Estimated by a model fitted to DFT

| formula | space group | case | functional | result |
|---|---|---|---|---|
| diamond | - | silicon replacing a carbon atom beside cobalt in place of one carbon atom | ML-predicted HSE06 | binding energy (positive if they attract) (Co_C(+2) + Si_C(0) → Co_C–Si_C(+2)) -0.29 eV |
| monoclinic ZrO2 | - | substitutional Re on the Zr site paired with W on the Zr sublattice at nearest-neighbour distance | surrogate HSE06 | binding energy in the neutral charge state 0.2 eV |
| InGaZnO4 | P2/m | magnesium on the gallium site beside lithium substituting for gallium, an ordered alloy | estimated HSE06 | stabilization energy of the pair in Li_Ga(-1) + Mg_Ga(-1) → Li_Ga–Mg_Ga(-2) -0.17 eV |
| 2H-AlN | - | Ag on Al's site next to interstitial Co | ML-estimated HSE06 | neutral-state association energy 5.68 eV |